Machine-learning estimates, not calculations

| Compound | Symmetry | System | Method | Result |
|---|---|---|---|---|
| monoclinic hafnium dioxide | P21/c | defect pair of O-site N and Hf-site Sc | ML-predicted HSE06 hybrid DFT | pair binding energy for neutral pair from neutral constituents (energy cost of separating the pair) 1.64 eV |
| 4H-SiC | P63mc | Mg on Si's site next to Sn on C's site | ML-HSE06 hybrid DFT | pair binding energy for E_F at midgap (energy cost of separating the pair) 1.04 eV |